Surrogate-model predictions

When rubidium monophosphide (P2_12_12_1) is calculated with ML-HSE06, the predicted bandgap is 1.56 eV. We ran ML-G0W0 with spin-orbit coupling on In2RuO5 (P-1) and found that its predicted bandgap is 1.34 eV.